Machine-learning estimates for real and hypothetical materials (not first-principles results)

Calculations on MnHfF6 (R-3) with ML-r2SCAN+U and HSE06 yield an absolute infrared intensity of the most intense band of 1251 km/mol.
Calculations on Ba₃ZnVSbO₉ (P6₃mc, No. 186) with ML-r2SCAN yield an absolute infrared intensity of the most intense band of 2479 km/mol.
With ML-r2SCAN+U+rVV10 and HSE06, we obtain for V(BF₄)₂ (C2/m, No. 12) an absolute infrared intensity of the most intense band of 1575 km/mol.
Calculations on C3HF6KO4S2 (C2/c) with ML-r2SCAN+rVV10 and r2SCAN yield an absolute infrared intensity of the most intense band of 1480 km/mol.